Machine-learning estimates, not calculations

When the Mo_Ge-Fe_i complex in rutile GeO2 is calculated with ML-DFT-HSE06, the association energy (Fermi energy at mid-gap, positive if bound) is -0.39 eV.
When the Ti_Hf-W_Hf complex in HfO2 (Pca21, orthorhombic) is calculated with estimated DFT-HSE06, the association energy (Ti_Hf (q = 0) + W_Hf (q = 0) ⇌ (Ti_Hf-W_Hf) (q = 0), positive if bound) is 0.13 eV.